Machine-learning estimates for real and hypothetical materials

Task: estimate the ML-r2SCAN result for tetragonal Dy3Ru2Pd (P4/mmm).
Answer: incompressibility 117 GPa

Q: What does ML-HSE06 give for the (201) surface of K2RuBr6 (C2/m) (from the bulk band edges)?
A: The ionisation energy is 6.70 eV.

Q: What does ML-vdW-DF-cx give for tetragonal BaSiAs (P4/nmm)?
A: The formation energy from the elements is -0.67 eV/atom.

Task: estimate the ML-r2SCAN result for trigonal Se4Zn3Al2 (P-3m1).
Answer: predicted energy band gap 0.47 eV

Q: What does ML-r2SCAN give for trigonal NdHf6Ti6NbAl2 (P-3m1)?
A: The elastic shear modulus is 52 GPa.

Task: estimate the ML model of an optimally tuned hybrid with spin-orbit coupling result for tetragonal LiGaSnS4 (I-4).
Answer: predicted energy band gap 3.99 eV

Q: What does ML-r2SCAN give for monoclinic CaMg3Zn2Ga2Sn2 (Cm)?
A: The plasma energy is 3.62 eV.

Q: What does ML-r²SCAN with HSE06 band edges give for O-site F (F_O) in cubic Na3SbO3 (I-43m) (remark: further charges may be stable)?
A: The transition level ε(0/−1) measured from the VBM is 2.84 eV.

Q: What does ML-r2SCAN give for Mg4AuSn2 (Cmmm)?
A: The average linear thermal expansivity at room temperature is 19.7 ppm/K.

Q: What does ML-r2SCAN give for orthorhombic V12AuGa3 (Pmmm)?
A: The incompressibility is 151 GPa.

Task: estimate the ML-r2SCAN result for monoclinic Mn2TeS3O12(12-3) (P2).
Answer: ionisation energy 6.76 eV

Q: What does ML-r2SCAN give for Ga and Sr on each other's sites in Sr2GaAsN4 (Pmn21) (charge: 0)?
A: The energy cost of swapping two nearby atoms is 2.52 eV.

Task: estimate the ML-r²SCAN and r²SCAN+rVV10 result for trigonal SrMg2Bi2 (P-3m1).
Answer: total (electronic + ionic) dielectric constant 15.6

Task: estimate the ML-r²SCAN+rVV10 result for monoclinic ZnBe2Se3(100) (C2) (from the bulk band edges).
Answer: ionisation energy 6.11 eV

Task: estimate the ML-r2SCAN result for a dilute Sc solute in Sb (P63/mmc).
Answer: E_sol relative to the pure solute element -0.75 eV

Task: estimate the ML-r2SCAN result for MgZn2(AsO4)2 (P21/c).
Answer: predicted energy band gap 3.45 eV